Estimates, from a fitted model

ML-estimated volume per atom V₀ [Å³]
K$_3$VW$_3$H$_4$O$_{15}$ 13.8
Li$_3$GaC$_6$N$_6$ 17.2
Rb$_2$NiCl$_4$(Li$_2$O)$_2$ (No. 136) 19.0
GaPPd$_5$ 14.5
Fe2Ge2S7 20
Yb$_2$Cr$_2$FeSe$_7$ 22
GaBi4Br4 (P63) 35
Rb3Fe2I9 40
Zn$_2$Si 17.4
NaBa2Ta3O10 14.1
CsNaWH4O6 13.8
Na$_5$Bi$_8$ 30
CsTaO(OH)$_4$ 12.8
Ca$_3$PBr$_3$ 29
Sb$_2$Te$_3$H$_{18}$N$_9$Cl$_7$ 14.4
Na$_2$Mg$_2$O$_3$ 12.0
Ba$_9$In$_{38}$ (No. 194) 29
GaH6SeCl3O2 15.6
Bi2NiRuO6 12.4
Ba$_2$TmMoO$_6$ 14.5
SrCl$_{0.4}$Br$_{1.6}$ 31
RbGaI$_4$ 44
Tl$_6$WO$_6$ 21
LaHSO$_5$ 12.0